1. melt-quenched amorphous Sn0.82Si0.18O2: ML-r2SCAN+rVV10 (remark: a learned potential made the glass) formation energy per atom (E_form) -1.9 eV/atom